Surrogate-model predictions

At the ML-predicted HSE06 level, Sb on Al's site next to Y on Al's site in wurtzite AlN shows a Fermi-level-dependent binding energy at the conduction band's bottom of 0.55 eV. According to surrogate HSE06, substitutional Zr on the Hf sublattice beside an As atom occupying an O site in monoclinic HfO2 has a binding energy for As_O(+1) + Zr_Hf(0) → As_O–Zr_Hf(+1) of 0.11 eV. At the ML-HSE06 level, the nearest-neighbour pair of substitutional Ca on the Ga site and the N interstitial in beta-Ga2O3 in C2/m shows a pair binding energy at total charge -1 of 0.24 eV. At the ML-estimated HSE06 level, Ga on Zn's site next to interstitial Be in wurtzite ZnO shows a pair binding energy at total charge +1 of -0.72 eV. At the ML-HSE06 level, I on N's site next to interstitial Co in wurtzite GaN shows a binding energy of the +4 complex of -1.71 eV. According to ML-HSE06, substitutional B on the C sublattice next to Li on the C site in 4H-SiC has a binding energy (attraction positive) for B_C(-1) + Li_C(-2) → B_C–Li_C(-3) of -0.43 eV. According to ML-predicted HSE06, a complex of oxygen on the fluorine site and a nickel atom at an interstitial site in CaF2 in Fm-3m has a binding energy of the complex formed via O_F(-1) + Ni_i(-1) → O_F–Ni_i(-2) of -0.08 eV. At the ML-estimated HSE06 level, Cl at an As site paired with Ga substituting for As in zinc-blende GaAs in F-43m shows a binding energy in the neutral charge state of 2.09 eV. According to estimated HSE06, a nearest-neighbor pair of yttrium replacing a silicon atom and an Al_Si substitution in silicon has a binding energy (positive if they attract) (Al_Si(-1) + Y_Si(0) → Al_Si–Y_Si(-1)) of 0.48 eV. At the ML-estimated HSE06 level, C on N's site next to Cd on B's site in h-BN in P63/mmc shows a binding energy (attraction positive) for C_N(0) + Cd_B(0) → C_N–Cd_B(0) of 1.28 eV. According to ML-estimated HSE06, the Si_Sn-K_i pair in litharge-type SnO has a fixed-charge binding energy for Si_Sn(0) + K_i(+1) → Si_Sn–K_i(+1) of 0.24 eV. According to surrogate HSE06, Be occupying one Zr site in the first coordination shell of the Be_i defect in Hf0.5Zr0.5O2 in hafnia's polar orthorhombic form, with Hf and Zr in alternate (001) planes has a neutral complex dissociation energy of 8.38 eV.